These calculated values have been blurred a little, so none is exact

Task: estimate the approximate HSE06 result for the Si_Ga-V_In complex in In0.5Ga0.5As, with In and Ga in alternate (001) planes (the real alloy is mostly random) (remark: Si_Ga–v_In(-2) can rearrange into a lower defect; Si_Ga–v_In can rearrange into a lower defect; v_In can rearrange into a lower defect).
Answer: complex binding energy with E_F at the conduction band's bottom 1.22 eV

Q: What does approximate HSE06 give for P on Te's site next to P on Te's site in ZnTe [F-43m]?
A: The pair binding energy for a Fermi level at mid-gap is -0.31 eV.

Task: estimate the approximate HSE06 result for a complex of one Sn atom in place of a host C atom and O at a site normally held by C at nearest-neighbour separation in C [Fd-3m].
Answer: pair binding energy (O_C(+1) + Sn_C(0) → O_C–Sn_C(+1)) 3.11 eV

Task: estimate the approximate HSE06 result for the nearest-neighbour configuration of a vacancy on the In sublattice and Hf at a site normally held by In in bixbyite In2O3 (remark: Hf_In–v_In(+2) can rearrange into a lower defect; the host may rearrange around Hf_In–v_In(+2); the host may rearrange around v_In(+1)).
Answer: binding energy of the +2 complex 0.11 eV

Task: estimate the approximate HSE06 result for a nearest-neighbor pair of C at a Si site and an Al atom occupying a Si site in β-Si3N4.
Answer: fixed-charge binding energy for Al_Si(-1) + C_Si(-1) → Al_Si–C_Si(-2) -0.28 eV

Task: estimate the approximate HSE06 result for the nearest-neighbour pair of a single Sn atom replacing Ge and a vacancy on the Si sublattice in SiGe, ordered as zinc blende (the real alloy is random) (remark: Sn_Ge(0) can rearrange into a lower defect).
Answer: pair binding energy at total charge 0 0.94 eV

Task: estimate the approximate HSE06 result for the C_O-Sr_Zr complex in monoclinic ZrO2 [P21/c].
Answer: complex binding energy, C_O(0) + Sr_Zr(-2) → C_O–Sr_Zr(-2) 0.24 eV

Q: What does approximate HSE06 give for Cu on Ga's site next to Se on As's site in zinc-blende GaAs?
A: The binding energy (attraction positive) for Cu_Ga(-1) + Se_As(+1) → Cu_Ga–Se_As(0) is 0.4 eV.

Q: What does approximate HSE06 give for a vacant Al site paired with a single O vacancy at nearest-neighbour distance in rhombohedral LaAlO3?
A: The complex binding energy, v_Al(-3) + v_O(0) → v_Al–v_O(-3) is 0.5 eV.

Task: estimate the approximate HSE06 result for Nb substituting for Mo beside N on the S site in molybdenite (MoS2) [P63/mmc].
Answer: energy released by the reaction N_S(0) + Nb_Mo(-1) + h⁺ → N_S–Nb_Mo(0) 0.15 eV

Q: What does approximate HSE06 give for Si on Al's site next to a vacancy of Al in α-Al2O3 (remark: Si_Al–v_Al can rearrange into a lower defect; v_Al can rearrange into a lower defect)?
A: The energy gain upon Si_Al(+1) + v_Al(-1) → Si_Al–v_Al(0) is 1.29 eV.

Task: estimate the approximate HSE06 result for the Ca_Ga substitutional defect paired with N on the O sublattice at nearest-neighbour distance in monoclinic Ga2O3.
Answer: binding energy (positive if they attract) (Ca_Ga(-1) + N_O(+4) → Ca_Ga–N_O(+3)) 1.98 eV

Q: What does approximate HSE06 give for one Ca atom in place of a host Al atom paired with the V_Al defect at nearest-neighbour distance in wurtzite AlN [P63mc] (remark: Ca_Al–v_Al(-4) may not be converged; Ca_Al–v_Al can rearrange into a lower defect; v_Al can rearrange into a lower defect)?
A: The fixed-charge binding energy (q = -4) is -0.63 eV.

Q: What does approximate HSE06 give for the first-neighbour pair formed by an empty O lattice site and an empty O lattice site in bixbyite Sc2O3?
A: The energy gain upon v_O(0) + v_O(0) → v_O–v_O(0) is -0.01 eV.

Task: estimate the approximate HSE06 result for the Al_Sn-Sb_Sn complex in rutile SnO2 [P42/mnm].
Answer: E_B (neutral) 2.43 eV

Q: What does approximate HSE06 give for Al on Hf's site next to interstitial F in m-HfO2 (remark: Al_Hf–F_i can rearrange into a lower defect; F_i can rearrange into a lower defect)?
A: The binding energy (positive if they attract) (Al_Hf(-1) + F_i(-1) → Al_Hf–F_i(-2)) is 0.51 eV.

Task: estimate the approximate HSE06 result for N substituting for B and Be occupying one B site on neighbouring sites in bulk hexagonal BN.
Answer: binding energy (positive if they attract) (Be_B(-1) + N_B(0) → Be_B–N_B(-1)) 0.27 eV

Q: What does approximate HSE06 give for Sn on Ga's site next to a vacancy of N in wurtzite GaN [P63mc]?
A: The binding energy, neutral complex from neutral partners is 1.18 eV.

Q: What does approximate HSE06 give for Sn replacing an In atom beside Mg in place of one Zn atom in InGaZnO4 [P2/m] (an ordered alloy)?
A: The binding energy (attraction positive) for Mg_Zn(0) + Sn_In(+1) → Mg_Zn–Sn_In(+1) is 0.28 eV.

Q: What does approximate HSE06 give for a nearest-neighbor pair of substitutional nitrogen on the oxygen sublattice and a N_O substitution in rock-salt MgO?
A: The complex binding energy for total charge -2 is -0.84 eV.

Task: estimate the approximate HSE06 result for Sb occupying one Si site and interstitial C side by side in silicon.
Answer: binding energy for Sb_Si(+1) + C_i(-1) → Sb_Si–C_i(0) 0.51 eV

Q: What does approximate HSE06 give for Al substituting for Si paired with a Ga atom occupying a Si site in alpha-quartz SiO2 [P3221]?
A: The binding energy evaluated at the conduction band's bottom is -1.23 eV.

Q: What does approximate HSE06 give for a W atom occupying a Hf site next to Y replacing a Hf atom in HfZrO4 [Pc] (an ordered alloy)?
A: The binding energy (positive if they attract) (W_Hf(0) + Y_Hf(-1) → W_Hf–Y_Hf(-1)) is -0.02 eV.

Q: What does approximate HSE06 give for Ag at a site normally held by Zn with a single Mg atom replacing Zn as its nearest neighbour in wurtzite ZnO?
A: The complex binding energy, Ag_Zn(0) + Mg_Zn(0) → Ag_Zn–Mg_Zn(0) is -0.06 eV.